Estimated by a model fitted to DFT

Ru(0001) on Ca-ended CaZrO3(010) (orthorhombic perovskite structure)
functional: ML-predicted r2SCAN+rVV10
remark: this method failed a lab check: a work of adhesion's change between two substrates
work of separation: 1.2 J/m²

Zn(0001) on Mg-ended MgB2(0001) (aluminium diboride structure)
functional: ML-predicted r2SCAN+rVV10
remark: this method has passed no lab check, and failed one on pairs that react
work of separation: 1.8 J/m²

La(001) bonded to baddeleyite-structured HfO<sub>2</sub>(−111)
functional: ML-predicted r2SCAN+rVV10
remark: this method failed a lab check: a work of adhesion's change between two substrates
work of separation: 1.5 J/m²

β-W(111) deposited on Sc<sub>2</sub>O<sub>2</sub>S(0001)
functional: ML-predicted r2SCAN+rVV10
remark: this method failed a lab check: work of separation
work of separation: 2.3 J/m²